- InGa7AlAs9O36 (space group C2, no. 5): ML-r²SCAN bulk modulus 55 GPa
- LiCe3GeS7 (space group P63): ML-r²SCAN bulk modulus 58 GPa
- CrCuK2S4 (space group Fddd, no. 70): ML-r2SCAN+rVV10 bulk modulus 25.6 GPa
- Hf2N4Sn (space group Fd-3m, no. 227): ML-r²SCAN bulk modulus 209 GPa
- ZnHfSc2N (space group P4/mmm, no. 123): ML-r²SCAN bulk modulus 131 GPa
- MoScN2 (space group C2/m, no. 12): ML-r²SCAN bulk modulus 268 GPa
- Ag7Ni6Al6Hf3La2 (space group I4/mmm, no. 139): ML-r²SCAN bulk modulus 110 GPa
- Hf9Al8B12 (space group P-3m1): ML-r²SCAN bulk modulus 159 GPa